Rough figures, taken from calculations and perturbed at random.

Going by approximate HSE06 with spin–orbit coupling, the hole barrier from the first layer into the second for In0.0625Ga0.9375P0.75Sb0.25/GaAs, coherently strained to (001)-oriented GaAs should be 0.25 eV.
The approximate HSE06 with spin–orbit coupling data give the hole barrier from the first layer into the second for AlxGa1−xSb (x = 0.875)/AlxGa1−xSb (x = 0.0625), coherently strained to (001)-oriented GaSb as about -0.31 eV.
The hole barrier from the first layer into the second that approximate HSE06 with spin–orbit coupling assigns to InxGa1−xAs (x = 0.8125)/InxGa1−xAs (x = 0.3125), coherently strained to (001)-oriented AlAs0.5625Sb0.4375 is 0.23 eV.
[approximate HSE06 with spin–orbit coupling] The hole barrier from the first layer into the second for GaP1−xSbx (x = 0.875)/InP, coherently strained to (001)-oriented InP is about 1.1 eV.
Within the approximate HSE06 with spin–orbit coupling approximation, the hole barrier from the first layer into the second for AlAs/AlAs1−xPx (x = 0.125), coherently strained to (001)-oriented GaAs takes the value about 0.24 eV.
Checked the approximate dielectric-dependent hybrid with spin–orbit coupling hole barrier from the first layer into the second for SrHfxTi1−xO3 (x = 0.5)/PbTiO3, coherently strained to (001)-oriented Sr0.5Pb0.5TiO3 and got -1.35 eV.
Applied to Al0.6875Ga0.3125P/AlP on GaP(001), approximate HSE06 with spin–orbit coupling gives the hole barrier from the first layer into the second as about 0.17 eV.
For β-AlGaO3/β-AlIn0.25Ga0.75O3 on β-AlGaO3(−201) (remark: this method failed a lab check: barrier for holes), approximate dielectric-dependent hybrid with spin–orbit coupling gives the hole barrier from the first layer into the second as about -0.2 eV.
Going by approximate HSE06 with spin–orbit coupling, the hole barrier from the first layer into the second for MgS/ZnS1−xTex (x = 0.3125), coherently strained to (001)-oriented ZnS0.6875Te0.3125 should be -2.1 eV.
Evaluating the hole barrier from the first layer into the second for InAs1−xSbx (x = 0.1875)/AlAs1−xSbx (x = 0.9375), coherently strained to (001)-oriented InAs with approximate HSE06 with spin–orbit coupling gives about 0.0 eV.
Using approximate HSE06 with spin–orbit coupling, we find that the hole barrier from the first layer into the second for Si1−xGex (x = 0.40625)/Si1−xGex (x = 0.1875), coherently strained to (001)-oriented Si0.5Ge0.5 is 0.13 eV.
At the approximate HSE06 with spin–orbit coupling level, the hole barrier from the first layer into the second for Al0.6875Ga0.3125As0.4375Sb0.5625/InxAl1−xAs (x = 0.25), coherently strained to (001)-oriented InP is about 0.66 eV.
If you need the hole barrier from the first layer into the second for In0.25Al0.75As0.625Sb0.375/AlAs1−xSbx (x = 0.75), coherently strained to (110)-oriented AlAs0.25Sb0.75, approximate HSE06 with spin–orbit coupling gives about 0.0 eV.
The hole barrier from the first layer into the second obtained with approximate dielectric-dependent hybrid with spin–orbit coupling for β-(AlxGa1−x)2O3 (x = 0.375)/β-Ga2O3, coherently strained to (001)-oriented β-Al0.5In0.25Ga1.25O3 (remark: this method failed a lab check: barrier for holes) is about 0.1 eV.
With exchange and correlation described by approximate HSE06 with spin–orbit coupling, the hole barrier from the first layer into the second for InAs1−xPx (x = 0.9375)/Cd0.875Mg0.125S0.8125Te0.1875, coherently strained to (110)-oriented MgSe is 0.6 eV.
The approximate HSE06 with spin–orbit coupling number for the hole barrier from the first layer into the second of Si0.4375Ge0.5625/Si0.4375Ge0.4375Sn0.125 on Ge(001) is -0.20 eV.
Next is GaAs1−xSbx (x = 0.8125)/InxGa1−xAs (x = 0.5625), coherently strained to (001)-oriented InP, where approximate HSE06 with spin–orbit coupling puts the hole barrier from the first layer into the second at about 0.63 eV.
